Estimates for ideal, clean interfaces

According to surrogate r2SCAN+rVV10, Co2AlSi2 (0001) [P-3m1] with a RhSi (100) [P2_13] overlayer has a work of separation of 2.75 J/m².

At the surrogate r2SCAN+rVV10 level, Cmc21 BaZnF4(010) on I-42d CuAlTe2(110) shows a work of separation of 0.65 J/m².

At the surrogate r2SCAN+rVV10 level, LiBr (100) [Fm-3m] with a Ca2Si (001) [Pnma] overlayer shows a work of separation of 0.55 J/m².

According to surrogate r2SCAN+rVV10, Ca3BiN (100) [Pm-3m] with a NbAs (001) [I4_1md] overlayer (remark: this method failed a lab check: work of separation) has a work of separation of 2.12 J/m².

According to surrogate r2SCAN+rVV10, ThSiO4 (100) [I4_1/amd] with a Dy (10-11) [P6_3/mmc] overlayer (remark: this method failed a lab check: work of separation) has a work of separation of 1.86 J/m².

According to surrogate r2SCAN+rVV10, ZnCl2 (100) [Pna2_1] with a TaO2 (110) [P4_2/mnm] overlayer (remark: this method failed a lab check: work of separation) has a work of separation of 1.06 J/m².

According to surrogate r2SCAN+rVV10, the tetragonal zirconia-structured HfO2 (001)/Ti (0001) interface (remark: this method failed a lab check: a work of adhesion's change between two substrates) has a work of separation of 3.07 J/m².

At the surrogate r2SCAN+rVV10 level, ZrTe3 (10-1) [P2_1/m] with a NiMnSb (111) [F-43m] overlayer shows a work of separation of 1.92 J/m².

According to surrogate r2SCAN+rVV10, PtS (101) [P4_2/mmc] with an YPt2 (100) [Fd-3m] overlayer (remark: this method failed a lab check: work of separation) has a work of separation of 2.62 J/m².

At the surrogate r2SCAN+rVV10 level, P63/mmc PtSb(10-11) on Cmcm ZrTe5(010) shows a work of separation of 0.84 J/m².

According to surrogate r2SCAN+rVV10, Bi2Ru2O7 (111) [Fd-3m] with an Ir4Si5 (10-1) [P2_1/m] overlayer has a work of separation of 2.55 J/m².

According to surrogate r2SCAN+rVV10, Pm-3m MgAu(110) on F-43m GaN(110) (remark: this method failed a lab check: work of separation) has a work of separation of 2.46 J/m².

At the surrogate r2SCAN+rVV10 level, P-3m1 La2O3(0001) on P4mm PbTiO3(100) shows a work of separation of 1.57 J/m².

According to surrogate r2SCAN+rVV10, the CoO-ended PtCoO2 (01−11)/CuPd (110) interface (remark: this method has passed no lab check, and failed one on pairs that react) has a work of separation of 2.53 J/m².

According to surrogate r2SCAN+rVV10, P4/mmm CoPt(001) on Pnma BiF3(010) (remark: this method failed a lab check: work of separation) has a work of separation of 0.95 J/m².

According to surrogate r2SCAN+rVV10, Mn2Au (001) [I4/mmm] with a MgAu (111) [Pm-3m] overlayer has a work of separation of 2.39 J/m².

According to surrogate r2SCAN+rVV10, TaP (001) [I4_1md] with a Ta5N6 (10-10) [P6_3/mcm] overlayer has a work of separation of 4.39 J/m².

According to surrogate r2SCAN+rVV10, V (111) [Im-3m] with a PtSi (101) [Pnma] overlayer has a work of separation of 4.63 J/m².

According to surrogate r2SCAN+rVV10, I41/amd Sn(100) on R-3m CuRhO2(01-12) (remark: this method failed a lab check: work of separation) has a work of separation of 1.97 J/m².

According to surrogate r2SCAN+rVV10, Ag(001) on TaN(10−11) (ε-TaN structure) (remark: this method has passed no lab check, and failed one on pairs that react) has a work of separation of 2.02 J/m².

At the surrogate r2SCAN+rVV10 level, Fd-3m YPt2(100) on Fd-3m TiW(111) [bcc (111)] shows a work of separation of 4.32 J/m².

At the surrogate r2SCAN+rVV10 level, Zr3Al3C5 (0001) [P6_3/mmc] with a NbGe2 (0001) [P6_222] overlayer shows a work of separation of 2.66 J/m².

According to surrogate r2SCAN+rVV10, Pt (100) [Fm-3m] with a Hf5Te4 (100) [I4/m] overlayer has a work of separation of 3.32 J/m².

At the surrogate r2SCAN+rVV10 level, BiInO3 (110) [Pna2_1] with a Cu (100) [Fm-3m] overlayer (remark: this method failed a lab check: work of separation) shows a work of separation of 0.9 J/m².

At the surrogate r2SCAN+rVV10 level, TmIn3 (110) [Pm-3m] with a Pt2Ge (10-10) [P-62m] overlayer shows a work of separation of 3.04 J/m².

At the surrogate r2SCAN+rVV10 level, the rutile-structured TiO2 (100)/Re (0001) interface (remark: this method failed a lab check: a work of adhesion's change between two substrates) shows a work of separation of 1.37 J/m².

According to surrogate r2SCAN+rVV10, Co2MnAl (110) [Fm-3m] with a MgCu2 (110) [Fd-3m] overlayer has a work of separation of 3.19 J/m².

At the surrogate r2SCAN+rVV10 level, Cu2GeS3 (010) [Cc] with a Pd3B (001) [Pnma] overlayer (remark: this method failed a lab check: work of separation) shows a work of separation of 1.71 J/m².

At the surrogate r2SCAN+rVV10 level, RuAl (110) [Pm-3m] with an Y2C (0001) [R-3m] overlayer shows a work of separation of 3.41 J/m².

At the surrogate r2SCAN+rVV10 level, MoP (10-10) [P-6m2] with a PtSn2 (110) [Fm-3m] overlayer shows a work of separation of 1.46 J/m².

According to surrogate r2SCAN+rVV10, Fd-3m HfMo2(100) on Fm-3m Al(111) has a work of separation of 4.28 J/m².

At the surrogate r2SCAN+rVV10 level, FePt (001) [P4/mmm] with a ScPd3 (100) [Pm-3m] overlayer shows a work of separation of 4.5 J/m².